Estimated by a model fitted to DFT

- cubic Y2O3 (No. 206), complex of a P dopant on an Y site and an Y monovacancy (PY–VY): ML-estimated HSE complex binding energy (energy released on pairing) for P_Y²⁺ + V_Y⁰ ⇌ (P_Y–V_Y)²⁺ 1.21 eV
- h-BN, complex of an In dopant on a B site and a Sr dopant on a B site (InB–SrB): estimated HSE complex binding energy (energy released on pairing) for In_B⁰ + Sr_B⁻ ⇌ (In_B–Sr_B)⁻ 0.6 eV
- zinc-blende AlAs, complex of interstitial Na and interstitial Ni (Na_i–Ni_i): ML-HSE complex binding energy (energy released on pairing) for Fermi energy at mid-gap 0.13 eV
- InGaZnO4 (P2/m), B on In's site next to Ti on In's site, an ordered alloy: ML-predicted HSE complex binding energy (energy released on pairing) for B_In⁺ + Ti_In⁺ ⇌ (B_In–Ti_In)²⁺ -0.05 eV
- wurtzite ZnO (No. 186), complex of an As dopant on a Zn site and a Hf dopant on a Zn site (AsZn–HfZn): ML-estimated HSE complex binding energy (energy released on pairing) for As_Zn⁺ + Hf_Zn²⁺ ⇌ (As_Zn–Hf_Zn)³⁺ -0.67 eV
- monoclinic ZrO2 (No. 14), complex of a Zn dopant on a Zr site and interstitial Fe (Zn_Zr–Fe_i): surrogate HSE complex binding energy (energy released on pairing) for Zn_Zr²⁻ + Fe_i³⁺ ⇌ (Zn_Zr–Fe_i)⁺ 2.38 eV
- 4H-SiC (P63mc), Hf on C's site next to P on Si's site: ML-HSE complex binding energy (energy released on pairing) for Hf_C⁰ + P_Si⁺ ⇌ (Hf_C–P_Si)⁺ 0.83 eV
- beta-Si3N4, complex of a Li dopant on a Si site and an O dopant on a N site (LiSi–ON): surrogate HSE complex binding energy (energy released on pairing) for Li_Si⁰ + O_N⁺ ⇌ (Li_Si–O_N)⁺ 1.59 eV
- diamond-cubic Ge (Fd-3m), Sb on Ge's site next to interstitial Cr: ML-HSE complex binding energy (energy released on pairing) for Sb_Ge⁺ + Cr_i⁺ ⇌ (Sb_Ge–Cr_i)²⁺ -0.18 eV
- beta-Ga2O3 (No. 12), complex of an In dopant on a Ga site and a W dopant on a Ga site (InGa–WGa): ML-estimated HSE complex binding energy (energy released on pairing) for Fermi level at the host's own trapped hole's level -0.05 eV
- theta-Al2O3, complex of a C dopant on an O site and a Se dopant on an O site (CO–SeO): estimated HSE complex binding energy (energy released on pairing) for Fermi energy at the conduction band edge 0.68 eV
- m-HfO2, complex of a Lu dopant on a Hf site and interstitial Co (Lu_Hf–Co_i): surrogate HSE complex binding energy (energy released on pairing) for Lu_Hf⁻ + Co_i²⁺ ⇌ (Lu_Hf–Co_i)⁺ 0.66 eV
- GaSb-I, complex of a Hf dopant on a Ga site and a P dopant on a Sb site (HfGa–PSb): ML-HSE complex binding energy (energy released on pairing) for Hf_Ga⁺ + P_Sb⁰ ⇌ (Hf_Ga–P_Sb)⁺ 0.12 eV
- rutile SnO2 (No. 136), complex of an Al dopant on a Sn site and interstitial Be (Al_Sn–Be_i): surrogate HSE complex binding energy (energy released on pairing) for neutral defects 3.54 eV
- zinc-blende Si0.5Ge0.5, complex of a P dopant on a Ge site and a S dopant on a Ge site (PGe–SGe), long-range-ordered alloy: estimated HSE complex binding energy (energy released on pairing) for P_Ge⁺ + S_Ge⁰ + e⁻ ⇌ (P_Ge–S_Ge)⁰ 0.46 eV
- wurtzite GaN, complex of a Se dopant on a N site and a native Ga interstitial (Se_N–Ga_i): estimated HSE complex binding energy (energy released on pairing) for Se_N⁺ + Ga_i⁺ ⇌ (Se_N–Ga_i)²⁺ -0.32 eV